Machine-learning estimates, not calculations

{"formula": "rock-salt zirconium mononitride", "case": "V_Zr-mediated Ge_Zr diffusion", "xc": "ML-predicted r²SCAN", "migration barrier [eV]": 3.1}
{"formula": "monoclinic zirconium dioxide", "case": "Zr-site Sr complexed with Zr-site Be (Sr_Zr–Be_Zr)", "xc": "ML-HSE", "remark": "shallow levels aren't counted", "transition level (0/2-) above Ev [eV]": 1.36}